Approximate values from a learned model:

At the ML-HSE06 with spin–orbit coupling level, HgS1−xTex (x = 0.875)/Hg0.5Zn0.0625Mg0.4375Te, strained to CdTe (001) (remark: this method failed a lab check) shows a conduction band offset ΔE_c (positive if lower in HgS0.125Te0.875) of 0.9 eV.
According to ML-HSE06 with spin–orbit coupling, In0.3125Ga0.6875As0.8125P0.1875/CdxMg1−xSe (x = 0.0625), strained to In0.375Al0.625As (001) (remark: this method failed a lab check) has a conduction band offset ΔE_c (positive if lower in In0.3125Ga0.6875As0.8125P0.1875) of 0.7 eV.